Surrogate-model predictions

1. MgPd(110) grown on Sr3V2O8(01-12): ML-estimated r2SCAN+rVV10 (remark: this method failed a lab check: work of separation) work of separation (WoS) 0.89 J m-2
2. Ti(10-10) grown on KTaO3(100): ML-estimated r2SCAN+rVV10 (remark: this method failed a lab check: work of separation) work of separation (WoS) 1.04 J m-2
3. TiCoSb(110) grown on Sr2SnS4(100): ML-estimated r2SCAN+rVV10 work of separation (WoS) 1.12 J m-2
4. TiGa3(112) grown on V2C(110): ML-estimated r2SCAN+rVV10 work of separation (WoS) 3.92 J m-2
5. Ni2In3(01-11) grown on TiN(100): ML-estimated r2SCAN+rVV10 work of separation (WoS) 1.66 J m-2
6. Ag2SiS3(10-1) grown on CdF2(111): ML-estimated r2SCAN+rVV10 work of separation (WoS) 0.53 J m-2
7. PrPt2(110) grown on TiAl3(112): ML-estimated r2SCAN+rVV10 work of separation (WoS) 3.32 J m-2
8. F-43m NiMnSb(110) on Cmcm HfGe2(021): ML-estimated r2SCAN+rVV10 work of separation (WoS) 2.05 J m-2